Estimated by a model fitted to DFT

[estimated r²SCAN+rVV10] monoclinic Ni3Sn4(001) covered by monoclinic HfTe3(001): work of separation W_sep = 1.1 J/m^2